Estimates for ideal, clean interfaces

crystal	method	remark	work of separation [J/m²]
hexagonal Cd(10-10) on top of cubic Mg2Si(110)	ML-estimated r2SCAN+rVV10	this method failed a lab check: work of separation	1.2
cubic LaMg(110) on top of cubic Al(111)	ML-estimated r2SCAN+rVV10	-	2.1
cubic Th(111) on top of cubic ZrIr3(111)	ML-estimated r2SCAN+rVV10	-	4.1
tetragonal BaNb4O6(001) on top of orthorhombic LaOS(201)	ML-estimated r2SCAN+rVV10	this method failed a lab check: work of separation	1.3
hexagonal Ti3SiC2(0001) on top of rhombohedral RbTbS2(0001)	ML-estimated r2SCAN+rVV10	this method failed a lab check: work of separation	0.5
cubic Mo(110) on top of orthorhombic W2C(111)	ML-estimated r2SCAN+rVV10	-	5.1
hexagonal K3As(0001) on top of trigonal SnS2(0001)	ML-estimated r2SCAN+rVV10	-	0.7
orthorhombic SrRuO3(100) on top of cubic MgPd(110)	ML-estimated r2SCAN+rVV10	-	2.1